Estimates, from a fitted model

ML-estimated transverse sound velocity [km s⁻¹]
AlNa$_{6}$P$_{3}$ | 2.9
Hf$_{3}$Si | 2.5
Ti$_{2}$AlC$_{0.8}$N$_{0.2}$ | 5.4
K$_{8}$Zn$_{15.99}$Cu$_{2.01}$Sb$_{28}$ | 1.9
LaNa$_{3}$O$_{3}$ | 3.1
CaCsSb | 1.6
CrCsSe2 | 2.1
Tb$_{3}$Cs$_{10}$Cl$_{19}$ | 1.5
Yb$_{6}$SiNi$_{3}$Au$_{3}$ | 1.7
Si$_{4}$Cl | 3.6
GeC1.017B0.0142Al0.0008 | 5.3
AgBeLaP$_{2}$ | 2.9
Eu$_{2}$BaI$_{6}$ | 1.3
Nd$_{0.1}$Li$_{0.9}$ [No. 229] | 2.1
NiSrGe$_{2}$O$_{6}$ | 3.2
Ni$_{2}$TiBeSb$_{2}$ | 3.0
Mg2Si0.79Sn0.18Ge0.02Sb0.01 [Fm-3m] | 4.3
Zn$_{0.2}$Cd$_{0.8}$Ni$_{10}$P$_{3}$ | 2.8